Q: What does ML-r2SCAN+rVV10 give for the (10-1) surface of Ta2NiSe7 (C2/m)?
A: The surface energy is 0.22 J/m2.

Q: What does ML-r2SCAN give for orthorhombic MoFe2Al5 (#38)?
A: The formation energy per atom is -0.22 eV atom⁻¹.

Q: What does ML-r2SCAN with HSE06 band edges give for Cl substituting for O in rhombohedral HTaO3 (#161) (optimal growth conditions for forming the defect) (remark: further charges may be stable)?
A: The formation energy for EF in the middle of the band gap is 1.02 eV.

Q: What does ML-r2SCAN with hybrid band edges give for monolayer MoS2 covered by Ga0.7Hf0.3ON0.43 (remark: a learned potential made the glass; this method failed a lab check)?
A: The conduction band offset (barrier for electrons) is 0.95 eV.